Estimates for ideal, clean interfaces

Task: estimate the ML-predicted r²SCAN+rVV10 result for F-43m CdS(111)A on P63/mmc WS2(0001).
Answer: work of separation (WoS) 0.3 J/m^2

Q: What does ML-predicted r²SCAN+rVV10 give for HfTe5(010) (Cmcm) with a V3Ge(111) (Pm-3n) overlayer?
A: The work of separation (WoS) is 2 J/m^2.

Q: What does ML-predicted r²SCAN+rVV10 give for AgCu2PS4(110) (Pmn21) with a RbAlF4(100) (P4/mbm) overlayer?
A: The work of separation (WoS) is 0.3 J/m^2.

Task: estimate the ML-predicted r²SCAN+rVV10 result for K2S(110) (Fm-3m) with a Zr5Te4(110) (I4/m) overlayer (remark: this method failed a lab check: work of separation).
Answer: work of separation (WoS) 0.6 J/m^2

Q: What does ML-predicted r²SCAN+rVV10 give for Be(0001) (P63/mmc) with an Ir2Si(001) (Pnma) overlayer?
A: The work of separation (WoS) is 3.8 J/m^2.

Task: estimate the ML-predicted r²SCAN+rVV10 result for KHoS2(0001) (R-3m) with a Ge(111) (Fd-3m) overlayer.
Answer: work of separation (WoS) 0.3 J/m^2

Task: estimate the ML-predicted r²SCAN+rVV10 result for CaAl4O7(100) (C2/c) with a GeO2(101) (P42/mnm) overlayer.
Answer: work of separation (WoS) 1 J/m^2

Q: What does ML-predicted r²SCAN+rVV10 give for P-4m2 AlGaAs2(100) [zincblende (110)] on P3121 Se(10-10)?
A: The work of separation (WoS) is 0.6 J/m^2.

Q: What does ML-predicted r²SCAN+rVV10 give for Te(10-10) (P3121) with a PdHg(110) (P4/mmm) overlayer (remark: this method failed a lab check: work of separation)?
A: The work of separation (WoS) is 1 J/m^2.

Q: What does ML-predicted r²SCAN+rVV10 give for CuGaS2(101) (I-42d) with a Ti5Al2C3(0001) (R-3m) overlayer (remark: this method failed a lab check: work of separation)?
A: The work of separation (WoS) is 3.2 J/m^2.

Task: estimate the ML-predicted r²SCAN+rVV10 result for NbB2(0001) (P6/mmm) with a Co2FeAl(100) (Fm-3m) overlayer.
Answer: work of separation (WoS) 5.7 J/m^2

Q: What does ML-predicted r²SCAN+rVV10 give for AgGaTe2(101) (I-42d) with a Si(110) (Fd-3m) overlayer?
A: The work of separation (WoS) is 1.4 J/m^2.

Q: What does ML-predicted r²SCAN+rVV10 give for TiW(100) (Fd-3m) [bcc (100)] with a Mo5Si3(110) (I4/mcm) overlayer?
A: The work of separation (WoS) is 4.4 J/m^2.

Q: What does ML-predicted r²SCAN+rVV10 give for CdSe(100) (F-43m) with an InGaAs2(100) (P-4m2) [zincblende (110)] overlayer?
A: The work of separation (WoS) is 0.9 J/m^2.

Q: What does ML-predicted r²SCAN+rVV10 give for Cmcm Pd3S(001) on P6/mmm MgB2(10-11)?
A: The work of separation (WoS) is 2.6 J/m^2.

Task: estimate the ML-predicted r²SCAN+rVV10 result for YGa2(10-11) (P6/mmm) with a Ti5Al2C3(0001) (R-3m) overlayer.
Answer: work of separation (WoS) 3.1 J/m^2

Q: What does ML-predicted r²SCAN+rVV10 give for KLaS2(10-11) (R-3m) with an YGe(010) (Cmcm) overlayer (remark: this method failed a lab check: work of separation)?
A: The work of separation (WoS) is 0.8 J/m^2.

Q: What does ML-predicted r²SCAN+rVV10 give for SrO(100) (Fm-3m) with a HfB12(111) (Fm-3m) overlayer (remark: this method failed a lab check: work of separation)?
A: The work of separation (WoS) is 1.3 J/m^2.

Q: What does ML-predicted r²SCAN+rVV10 give for Mg3Sb2(10-11) (P-3m1) with a BeAl2O4(100) (Pnma) overlayer?
A: The work of separation (WoS) is 1.9 J/m^2.

Task: estimate the ML-predicted r²SCAN+rVV10 result for Pmmn Cu3Al(001) on Fm-3m AgBr(100) (remark: this method failed a lab check: work of separation).
Answer: work of separation (WoS) 1.3 J/m^2

Task: estimate the ML-predicted r²SCAN+rVV10 result for Zr3Ge(100) (P42/n) with a LiPb(10-11) (R-3m) overlayer.
Answer: work of separation (WoS) 2.1 J/m^2

Task: estimate the ML-predicted r²SCAN+rVV10 result for GaSe(0001) (P63/mmc) with a Zr2Se(010) (Pnnm) overlayer (remark: this method failed a lab check: work of separation).
Answer: work of separation (WoS) 1.2 J/m^2

Q: What does ML-predicted r²SCAN+rVV10 give for Pt2B(10-10) (P63/mmc) with a HfTe2(0001) (P-3m1) overlayer?
A: The work of separation (WoS) is 0.9 J/m^2.

Q: What does ML-predicted r²SCAN+rVV10 give for P63/mmc Co(0001) on F-43m YNiSb(100) (remark: this method failed a lab check: work of separation)?
A: The work of separation (WoS) is 2.3 J/m^2.

Q: What does ML-predicted r²SCAN+rVV10 give for Pm-3n W(111) on R-3m Cs2O(0001) (remark: this method failed a lab check: work of separation)?
A: The work of separation (WoS) is 1.3 J/m^2.

Q: What does ML-predicted r²SCAN+rVV10 give for Pt2Ge(10-11) (P-62m) with an AlB2(10-12) (P6/mmm) overlayer?
A: The work of separation (WoS) is 3.9 J/m^2.

Q: What does ML-predicted r²SCAN+rVV10 give for Pm-3m TiRu(100) on Pbcn FeAl3Si2(100)?
A: The work of separation (WoS) is 4.9 J/m^2.

Task: estimate the ML-predicted r²SCAN+rVV10 result for Pt(001)/Zr-terminated Zr2SnC(0001) (211 MAX structure) (remark: this method has passed no lab check, and failed one on pairs that react).
Answer: interfacial cleavage energy 6.2 J/m^2

Q: What does ML-predicted r²SCAN+rVV10 give for Sn2S3(001) (Pnma) with a Mg3Sb2(0001) (P-3m1) overlayer?
A: The work of separation (WoS) is 0.7 J/m^2.

Q: What does ML-predicted r²SCAN+rVV10 give for MoO2(10-1) (P21/c) with a TaB(111) (Cmcm) overlayer?
A: The work of separation (WoS) is 2.9 J/m^2.

Task: estimate the ML-predicted r²SCAN+rVV10 result for PbO(100) (Pbcm) with a Ta2N(10-10) (P-31m) overlayer (remark: this method failed a lab check: work of separation).
Answer: work of separation (WoS) 1.7 J/m^2

Q: What does ML-predicted r²SCAN+rVV10 give for Cu2GeTe3(010) (Imm2) with a LuPd(100) (Pm-3m) overlayer?
A: The work of separation (WoS) is 2.3 J/m^2.